Values estimated by a neural network for possibly hypothetical materials (not first-principles results)

ML-r2SCAN with HSE06 band edges predicts that Hf substituting for Y (Hf$_{\mathrm{Y}}$) in YBO$_3$ (Pnma, orthorhombic) (in the growth that favours it most) (remark: further charges may be stable) has a formation energy with Fermi level in mid gap of -0.11 eV.